All values below are estimates from a machine-learned model of what the named method would give, not calculations or measurements. Some random noise has been added.

Entry for the Pt-on-Ce substitution in the first coordination shell of one Co atom in an interstitial position in fluorite CeO2: surrogate HSE06 binding energy (separated minus paired, all defects neutral) = about 3.4 eV.
In the case of the Ni interstitial where RhGe meets Ge(001) (remark: an idealized interface), the dopant segregation energy (best interface site relative to the semiconductor interior, negative if the interface is preferred) from surrogate r2SCAN is -1.9 eV.
The pair binding strength (energy by which the neutral pair lies below its separate neutral constituents) for the Na interstitial and the F-on-O substitution on neighbouring sites in α-Al2O3, according to surrogate HSE06, is about -0.2 eV.
This section concerns an interstitial Mn atom at the junction of Sc (hcp) and Si(001) (remark: an idealized interface), whose energy of segregation (dopant at the optimal interface site minus dopant in the semiconductor) in surrogate r2SCAN is -2.3 eV.
Result for ZrSiO4 (I41/amd) with one Cu atom in place of a host Zr atom sitting right next to Li occupying one Zr site, surrogate HSE06 level, binding energy (separated minus paired, all defects neutral): 0.3 eV.
The surrogate HSE06 number for the defect-pair binding energy of the Ta_Si substitutional defect directly beside substitutional Ta in silicon (remark: all defects neutral) is about 2.5 eV.
Property: neutral complex binding energy; system: Si2N2O with Ti at a site normally held by Si sitting right next to the Pt_i defect; surrogate HSE06 value: about 2.0 eV.
The surrogate HSE06 data give the defect-pair binding energy for a pair of adjacent defects in bixbyite Sc2O3 comprising P at a site normally held by Sc and a single Mo interstitial (remark: all defects neutral) as 2.3 eV.
System: the Re_Al substitutional defect with a single Cr interstitial as its nearest neighbour in θ-Al2O3 (remark: all defects neutral); functional: surrogate HSE06; defect-defect binding energy: about 3.3 eV.
